Learned estimates of DFT results for known or invented materials (not first-principles results)

RbScO2 [I-42d]
functional: ML-HSE06
estimated band gap: 5.24 eV

Ba2NbCu3SO9 [Cmc21], (110) surface
functional: ML-r²SCAN
surface energy γ: 0.55 J/m²

monoclinic Ca₈MgZn₂ [C2/m], (0 0 1) slab
functional: ML-r²SCAN
surface energy γ: 0.55 J/m²

cubic PtSnSi [F-43m]
functional: ML-r²SCAN
shear modulus of elasticity: 19.2 GPa

orthorhombic Sr₂HgAsP [Cmc2₁]
functional: ML-GW (G₀W₀@HSE06)
estimated band gap: 0.99 eV

GeTeSe glass (atomic ratio Ge:Te:Se = 43:42:15)
functional: ML-r2SCAN+rVV10
remark: a learned potential made the glass
density: 5.25 g/cm³

cubic Mg₆GeO₈ [Fm-3m], B(Ge) center, in the growth that favours it most
functional: ML-r2SCAN with HSE06 band edges
remark: further charges may be stable
E_form (EF at midgap): 1.75 eV

I41/a BaWO4(101) on Fm-3m SrF2(111)
functional: ML-r2SCAN+rVV10 with HSE06 band edges
Ev(film) - Ev(substrate): 2.08 eV

film of Ru₇B₃(11-20) on trigonal silica(10-10)
functional: ML-r2SCAN+rVV10 with HSE06 band edges
remark: this method failed a lab check
n-SBH: 3.74 eV

rhombohedral Ba₆SrZr(BO₃)₆ [R-3], La(Sr) center
functional: ML-HSE06
remark: further charges may be stable
(+/0) level relative to the valence band maximum: 4.80 eV

AsSbSe glass (atomic ratio As:Sb:Se = 26:8:66)
functional: an ML model of a learned potential
density: 4.45 g/cm³

Ta5B3 [I4/mcm], (110) surface
functional: ML-r²SCAN
vacuum work function: 4.03 eV

monoclinic RbPbBiO₃ [P2₁/m], neutral V(Rb) center, Rb-rich
functional: ML-r²SCAN
E_form: 3.72 eV

In9B3Te8Se4 [P63mc]
functional: ML-r2SCAN and r2SCAN+rVV10
total (electronic + ionic) dielectric constant: 11.1

tetragonal Y₄Al₃AgGe₃Au [I-4m2]
functional: ML-r²SCAN
shear modulus of elasticity: 53 GPa

monoclinic Bi₂MnSnS₆ [C2/m], (3 1 -2) slab
functional: ML-r2SCAN+rVV10
surface energy γ: 0.46 J/m²

interface between crystalline MoV and a-HfO₂, interfacial oxygen 2 nm⁻²
functional: ML-r²SCAN
remark: a learned potential made the glass
unrelaxed work of adhesion: 2.93 J/m²

RhPd2Bi [P4/mmm], (101) surface
functional: ML-r²SCAN
vacuum work function: 4.35 eV

tetragonal RbReO₂F₄ [P-42₁m], S(F) center
functional: ML-r2SCAN with HSE06 band edges
remark: further charges may be stable
(+/0) level relative to the valence band maximum: 2.87 eV

orthorhombic YHfCo₂Ni₂ [Imm2]
functional: ML-PBEsol
shear modulus of elasticity: 59 GPa

orthorhombic CaLuCuSe₃ [Cmcm], (0 1 0) slab, from the bulk band edges
functional: ML-r²SCAN
ionization potential: 3.34 eV

tetragonal Cu₆Si₂Ge [I4/mcm]
functional: ML-r2SCAN, quasi-harmonic to first order
r²SCAN orientation-averaged coefficient of linear thermal expansion at 300 K: 18.4 10⁻⁶/K

film of PdCoO₂(01-12) on strontium fluoride (110)
functional: ML-r2SCAN+rVV10 with HSE06 band edges
remark: this method failed a lab check
n-SBH: 4.23 eV

film of cobalt disilicide on 6H-SiC(000-1)
functional: ML-r2SCAN with HSE06 band edges
remark: this method failed a lab check
n-SBH: 1.12 eV

monoclinic CsRbZrTe₃ [C2/c]
functional: ML-r²SCAN
high-frequency dielectric constant: 5.31

Al–Mg–Nb–O glass (20.7 at.% Al, 18.2 at.% Mg, 3.4 at.% Nb and 57.7 at.% O)
functional: ML-r2SCAN+rVV10
remark: a learned potential made the glass
density: 3.28 g/cm³

Ge–Ti–Li–Si–O glass (12.4 at.% Ge, 11.3 at.% Ti, 8.7 at.% Li, 5.3 at.% Si and 62.3 at.% O)
functional: ML-r2SCAN with HSE06's shift
remark: a learned potential made the glass; this method failed a lab check
estimated optical band gap Eg from the Tauc plot: 4.58 eV

Ta2Pd3S8 [Cccm]
functional: ML-r²SCAN
total (electronic + ionic) dielectric constant: 11.1

interface of SrZr₀.₂₅Hf₀.₇₅O₃ with strontium hafnate on a (001) CaSn₀.₂₅Ti₀.₇₅O₃ substrate
functional: an ML model of a dielectric-dependent hybrid + spin-orbit coupling
remark: this method failed a lab check
Ec(second layer) - Ec(first layer): 0.15 eV

trigonal Ca₂Zn₂O₂TeS [P3m1], V(Te) center
functional: ML-DD-RSH-CAM
remark: further charges may be stable
acceptor ionization energy (0/−): 2.05 eV

GeTeSe glass (atomic ratio Ge:Te:Se = 35:23:42)
functional: an ML model of a learned potential
density: 4.58 g/cm³

GeSbTeSe glass (atomic ratio Ge:Sb:Te:Se = 13:18:4:65)
functional: ML-r2SCAN+rVV10
remark: a learned potential made the glass
Young modulus: 16.7 GPa